Estimates from a network trained on simulations

Q: What does ML-r2SCAN+rVV10 give for amorphous Ge24Se44S32 (at.%) (remark: a learned potential made the glass)?
A: The density is 3.47 g/cm³.

Q: What does ML-r2SCAN+rVV10 give for amorphous Mg22As8Te70 (remark: a learned potential made the glass)?
A: The density is 5.13 g/cm³.

Task: estimate the ML-r2SCAN+rVV10 result for amorphous Bi16Ge49Se35 (at.%) (remark: a learned potential made the glass).
Answer: density 5.46 g/cm³

Q: What does ML-r2SCAN+rVV10 give for amorphous (P2O5)0.54(Ta2O5)0.46 (remark: a learned potential made the glass)?
A: The density is 4.83 g/cm³.

Q: What does ML-r2SCAN+rVV10 give for amorphous Si95Zr5 oxynitride with 48% N (remark: a learned potential made the glass)?
A: The density is 2.87 g/cm³.

Task: estimate the ML-r2SCAN+rVV10 result for amorphous Bi53Te47 oxide (remark: a learned potential made the glass).
Answer: density 7.17 g/cm³

Task: estimate the ML-r2SCAN+rVV10 result for amorphous Sn60Zn28Ga12 oxide (remark: a learned potential made the glass).
Answer: density 6.27 g/cm³

Task: estimate the ML-r2SCAN+rVV10 result for amorphous As7Sb74Se6S13 (at.%) (remark: a learned potential made the glass).
Answer: density 5.69 g/cm³

Q: What does ML-DFT (r2SCAN) give for amorphous Fe50Al16Ta11Si23 (at.%) (remark: a learned potential made the glass)?
A: The density is 7.51 g/cm³.

Task: estimate the ML-r2SCAN+rVV10 result for amorphous (ZrO2)0.84(ZnO)0.16 (remark: a learned potential made the glass).
Answer: density 5.55 g/cm³

Q: What does ML-r2SCAN+rVV10 give for amorphous Al0.45Hf0.44Si0.11O1.121N0.436 (remark: a learned potential made the glass)?
A: The density is 6.48 g/cm³.

Task: estimate the ML-r2SCAN+rVV10 result for amorphous Ga21Se58Te21 (remark: a learned potential made the glass).
Answer: density 4.86 g/cm³

Q: What does ML-r2SCAN+rVV10 give for amorphous Ti83Sr17 oxynitride with 7% N (remark: a learned potential made the glass)?
A: The density is 4.09 g/cm³.

Task: estimate the ML-r2SCAN+rVV10 result for amorphous Zn82In9Si9 oxide (remark: a learned potential made the glass).
Answer: density 5.36 g/cm³

Q: What does ML-r2SCAN+rVV10 give for amorphous Si0.69Mg0.14Ba0.09Al0.08O1.258N0.315 (remark: a learned potential made the glass)?
A: The density is 2.99 g/cm³.

Task: estimate the ML-r2SCAN+rVV10 result for amorphous (SiO2)0.94(HfO2)0.06 (remark: a learned potential made the glass).
Answer: density 2.54 g/cm³

Task: estimate the ML-r2SCAN+rVV10 result for amorphous (La2O3)0.289(Al2O3)0.273(ZrO2)0.438 (remark: a learned potential made the glass).
Answer: density 5.14 g/cm³

Task: estimate the ML-r2SCAN+rVV10 result for amorphous Sb57Ta24Zr19 oxide (remark: a learned potential made the glass).
Answer: density 6.17 g/cm³

Q: What does ML-r2SCAN+rVV10 give for amorphous (HfO2)0.882(Al2O3)0.075(SiO2)0.043 (remark: a learned potential made the glass)?
A: The density is 8.56 g/cm³.

Task: estimate the ML-DFT (r2SCAN) result for amorphous Fe74Zr17Si9 (at.%) (remark: a learned potential made the glass).
Answer: density 7.19 g/cm³

Q: What does ML-r2SCAN+rVV10 give for amorphous (SiO2)0.73(SnO2)0.27 (remark: a learned potential made the glass)?
A: The density is 3.21 g/cm³.

Q: What does ML-DFT (r2SCAN) give for amorphous Co57Ta21Ti16Cr6 (at.%) (remark: a learned potential made the glass)?
A: The density is 10.40 g/cm³.

Q: What does ML-r2SCAN+rVV10 give for amorphous (Al2O3)0.961(HfO2)0.039 (remark: a learned potential made the glass)?
A: The density is 3.37 g/cm³.

Q: What does ML-r2SCAN+rVV10 give for amorphous (HfO2)0.682(Al2O3)0.176(ZrO2)0.141 (remark: a learned potential made the glass)?
A: The density is 7.51 g/cm³.

Q: What does ML-r2SCAN+rVV10 give for amorphous Si68Al19Ca10Ti3 oxide (remark: a learned potential made the glass)?
A: The density is 2.46 g/cm³.

Task: estimate the ML-r2SCAN+rVV10 result for amorphous (SiO2)0.837(B2O3)0.163 (remark: a learned potential made the glass).
Answer: density 2.11 g/cm³

Task: estimate the ML-r2SCAN+rVV10 result for amorphous Ge16Te63S21 (at.%) (remark: a learned potential made the glass).
Answer: density 4.90 g/cm³

Q: What does ML-r2SCAN+rVV10 give for amorphous (Al2O3)0.52(Ta2O5)0.48 (remark: a learned potential made the glass)?
A: The density is 5.89 g/cm³.

Task: estimate the ML-r2SCAN+rVV10 result for amorphous Ta72Si28 oxynitride with 45% N (remark: a learned potential made the glass).
Answer: density 7.41 g/cm³

Q: What does ML-r2SCAN+rVV10 give for amorphous (HfO2)0.532(Al2O3)0.162(Ga2O3)0.136(TiO2)0.169 (remark: a learned potential made the glass)?
A: The density is 6.63 g/cm³.

Task: estimate the ML-r2SCAN+rVV10 result for amorphous In89Mg11 oxide (remark: a learned potential made the glass).
Answer: density 6.60 g/cm³

Task: estimate the ML-r2SCAN+rVV10 result for amorphous (ZrO2)0.42(TiO2)0.36(PbO)0.22 (remark: a learned potential made the glass).
Answer: density 5.69 g/cm³